Estimated by a model fitted to DFT

Task: estimate the surrogate HSE06 hybrid DFT result for the selenium–nitrogen complex (Se(F)–N(F)) in alpha-CaF2.
Answer: binding energy (positive = bound) for N(F)^{+1} + Se(F)^{+1} ⇌ (N(F)–Se(F))^{+2} 2.48 eV

Task: estimate the estimated HSE06 hybrid DFT result for the zirconium–tellurium complex (Zr(Ga)–Te(As)) in cubic GaAs.
Answer: binding energy (positive = bound) for EF at the VBM -0.34 eV

Task: estimate the surrogate HSE06 hybrid DFT result for In on Si's site next to interstitial vanadium (V, which isn't a vacancy) in diamond cubic Si (Fd-3m).
Answer: binding energy (positive = bound) for In(Si)^{-1} + vanadium(i)^{+1} ⇌ (In(Si)–vanadium(i))^{0} 0.7 eV

Task: estimate the surrogate HSE06 hybrid DFT result for Sc on In's site next to Sn on In's site in zinc-blende InP (F-43m).
Answer: binding energy (positive = bound) for Sc(In)^{0} + Sn(In)^{+1} ⇌ (Sc(In)–Sn(In))^{+1} -0.01 eV

Q: What does surrogate HSE06 hybrid DFT give for the iron–carbon complex (Fe(i)–C(i)) in sapphire (Al2O3)?
A: The binding energy (positive = bound) for C(i)^{0} + Fe(i)^{+1} ⇌ (C(i)–Fe(i))^{+1} is 1.44 eV.

Task: estimate the ML-estimated HSE06 hybrid DFT result for the beryllium–carbon complex (Be(i)–C(Te)) in zinc-blende CdTe.
Answer: binding energy (positive = bound) for C(Te)^{-2} + Be(i)^{+2} ⇌ (C(Te)–Be(i))^{0} 2.03 eV

Q: What does ML-HSE06 hybrid DFT give for C on O's site next to Sr on La's site in hexagonal La2O3 (P-3m1)?
A: The binding energy (positive = bound) for C(O)^{-2} + Sr(La)^{-1} ⇌ (C(O)–Sr(La))^{-3} is -0.49 eV.

Q: What does ML-estimated HSE06 hybrid DFT give for the copper–copper complex (Cu(i)–Cu(i)) in low quartz (SiO2)?
A: The binding energy (positive = bound) for Cu(i)^{+1} + Cu(i)^{+1} ⇌ (Cu(i)–Cu(i))^{+2} is -0.91 eV.

Task: estimate the estimated HSE06 hybrid DFT result for Cl incorporated on the O sublattice adjacent to Re incorporated on the Sn sublattice in alpha-tin(II) oxide.
Answer: binding energy (positive = bound) for Cl(O)^{+1} + Re(Sn)^{+1} ⇌ (Cl(O)–Re(Sn))^{+2} -0.21 eV

Task: estimate the ML-HSE06 hybrid DFT result for C on B's site next to Ga on B's site in h-BN (P63/mmc).
Answer: binding energy (positive = bound) for EF at the VBM 0.42 eV

Task: estimate the estimated HSE06 hybrid DFT result for the beryllium–gold complex (Be(Si)–Au(Si)) in zinc-blende SiGe (an ordered alloy).
Answer: binding energy (positive = bound) for neutral defects 0.49 eV

Task: estimate the ML-predicted HSE06 hybrid DFT result for the yttrium–phosphorus complex (Y(Si)–P(N)) in beta-Si3N4.
Answer: binding energy (positive = bound) for neutral defects 1.15 eV

Q: What does ML-HSE06 hybrid DFT give for the oxygen–lithium complex (O(Hf)–Li(Hf)) in monoclinic Hf1 O4 Zr1 (No. 7) (an ordered alloy)?
A: The binding energy (positive = bound) for Li(Hf)^{-3} + O(Hf)^{-5} ⇌ (Li(Hf)–O(Hf))^{-8} is -1.24 eV.

Q: What does surrogate HSE06 hybrid DFT give for the tantalum–antimony complex (Ta(Ga)–Sb(Ga)) in alpha-GaN?
A: The binding energy (positive = bound) for Sb(Ga)^{+2} + Ta(Ga)^{+1} ⇌ (Sb(Ga)–Ta(Ga))^{+3} is -0.75 eV.

Q: What does ML-estimated HSE06 hybrid DFT give for the selenium–gold complex (Se(C)–Au(C)) in cubic diamond (C)?
A: The binding energy (positive = bound) for neutral defects is 6.13 eV.

Task: estimate the estimated HSE06 hybrid DFT result for the chlorine–aluminum complex (Cl(i)–Al(i)) in wurtzite AlN (No. 186).
Answer: binding energy (positive = bound) for EF at the VBM -1.1 eV

Q: What does ML-HSE06 hybrid DFT give for the germanium–calcium complex (Ge(Sn)–Ca(Sn)) in cassiterite (SnO2)?
A: The binding energy (positive = bound) for Ca(Sn)^{0} + Ge(Sn)^{+1} ⇌ (Ca(Sn)–Ge(Sn))^{+1} is 0.81 eV.

Q: What does surrogate HSE06 hybrid DFT give for the chlorine–carbon complex (Cl(C)–C(Si)) in 3C-SiC (No. 216)?
A: The binding energy (positive = bound) for C(Si)^{0} + Cl(C)^{+2} ⇌ (C(Si)–Cl(C))^{+2} is 2.16 eV.

Q: What does ML-predicted HSE06 hybrid DFT give for the indium–iron complex (In(Zr)–Fe(Zr)) in m-ZrO2?
A: The binding energy (positive = bound) for neutral defects is 0.68 eV.

Task: estimate the ML-predicted HSE06 hybrid DFT result for Mn on Ga's site next to interstitial Mn in β-Ga2O3 (C2/m).
Answer: binding energy (positive = bound) for neutral defects 1.81 eV

Task: estimate the surrogate HSE06 hybrid DFT result for the lanthanum–boron complex (La(Mo)–B(Mo)) in molybdenite (MoS2) (No. 194).
Answer: binding energy (positive = bound) for B(Mo)^{-1} + La(Mo)^{0} ⇌ (B(Mo)–La(Mo))^{-1} 1.54 eV

Task: estimate the ML-HSE06 hybrid DFT result for the manganese–oxygen complex (Mn(i)–O(P)) in cubic GaP.
Answer: binding energy (positive = bound) for O(P)^{+1} + Mn(i)^{0} ⇌ (O(P)–Mn(i))^{+1} 0.91 eV

Q: What does ML-HSE06 hybrid DFT give for the hydrogen–sulfur complex (H(i)–S(O)) in α-quartz GeO2?
A: The binding energy (positive = bound) for neutral defects is 0.13 eV.

Q: What does surrogate HSE06 hybrid DFT give for the rhenium–magnesium complex (Re(In)–Mg(In)) in bixbyite In2O3 (No. 206)?
A: The binding energy (positive = bound) for Mg(In)^{-1} + Re(In)^{+3} ⇌ (Mg(In)–Re(In))^{+2} is 1.23 eV.